Estimated by a model fitted to DFT

1. LaCuOS(102) covered by FeCo(110): ML-r2SCAN+rVV10 (remark: this method failed a lab check: work of separation) separation work 1.6 J/m^2
2. VB2(10-12) covered by CuAl2(101): ML-r2SCAN+rVV10 separation work 3.3 J/m^2
3. hexagonal Co(0001) covered by ThRh3(100): ML-r2SCAN+rVV10 separation work 4.2 J/m^2
4. Fd-3m LaPt2(100) on P4/nmm LaOF(001): ML-r2SCAN+rVV10 (remark: this method failed a lab check: work of separation) separation work 1.5 J/m^2
5. NdOCl(001) covered by ThSe(100): ML-r2SCAN+rVV10 (remark: this method failed a lab check: work of separation) separation work 0.9 J/m^2
6. NbPd3(101) covered by NbAs(001): ML-r2SCAN+rVV10 separation work 4.8 J/m^2
7. Fm-3m Pd(110) on Pm-3m Sr3BiN(110): ML-r2SCAN+rVV10 (remark: this method failed a lab check: work of separation) separation work 2.3 J/m^2
8. P63/mmc AlTi4N3(0001) on R-3c Al2O3(0001): ML-r2SCAN+rVV10 (remark: this method failed a lab check: work of separation) separation work 1.6 J/m^2
9. CdTe(111)B covered by PtS2(0001): ML-r2SCAN+rVV10 separation work 0.3 J/m^2
10. HoHg(100) covered by Bi4Se3(0001): ML-r2SCAN+rVV10 separation work 2.8 J/m^2
11. K(111) covered by Sb(0001): ML-r2SCAN+rVV10 separation work 0.7 J/m^2
12. YZn(110) covered by MoP2(111): ML-r2SCAN+rVV10 separation work 2.9 J/m^2
13. Pm-3m YZn(100) on Pca21 HfO2(110): ML-r2SCAN+rVV10 (remark: this method failed a lab check: work of separation) separation work 2.1 J/m^2
14. P-3m1 Ti2O(0001) on Fddd RuGa2(001): ML-r2SCAN+rVV10 (remark: this method failed a lab check: work of separation) separation work 4.4 J/m^2
15. La(111) on an andalusite-structured Al2SiO5(001) substrate: ML-r2SCAN+rVV10 (remark: this method failed a lab check: a work of adhesion's change between two substrates) ideal work of separation (W_sep) 1.8 J/m^2
16. PbS(100) covered by RuSi(100): ML-r2SCAN+rVV10 separation work 1.4 J/m^2